Predictions of a model fitted to DFT for real and hypothetical materials.

[ML-r²SCAN+rVV10] orthorhombic AlPoCl in No. 58, (210) face: ionization potential = 6.1 eV
[ML-r²SCAN+rVV10 with HSE06 band edges] Pd (100) contact to ZrNCl monolayer (remark: this method failed a lab check): electron barrier = 0.2 eV
[ML-r²SCAN] hexagonal Cr2Rh3N in No. 187: shear modulus = 132 GPa
[ML-HSE06] triclinic Bi2O2(SeO3) in No. 1: electronic permittivity = 4.8
[ML-HSE06] monoclinic ordered In0.2Ga0.8As in No. 4: estimated band gap = 1.2 eV
[ML-r²SCAN] orthorhombic Sc6Si5 in No. 72, neutral Si-site vacancy, in the silicon-rich limit: formation energy = 2.1 eV
[ML-r²SCAN+rVV10] BeIn2S4 in I-42m, (110) surface: surface energy = 0.7 J/m2
[ML-r²SCAN] Ca3Ga2P4 in C2/c, temperature: 300: mean lattice thermal conductivity with one isotope of each element at 300 K by the Boltzmann equation in r2SCAN = 2.2 W/(m K)